Machine-learning estimates, not calculations

polar orthorhombic HfO2, interstitial H atom next to one W atom in place of a host Hf atom
functional: estimated HSE06
remark: shallow levels aren't counted
position of the -3/-4 level above the VBM: 5.27 eV

hexagonal GaN, In on the Ga sublattice directly beside a vacant N site
functional: ML-HSE06
remark: shallow levels aren't counted
E(+1/0) − E_VBM: 2.9 eV

4H-SiC, Cl in place of one C atom beside Au substituting for C
functional: ML-HSE06
remark: shallow levels aren't counted
transition level for 0/-1 relative to the VBM: 2.77 eV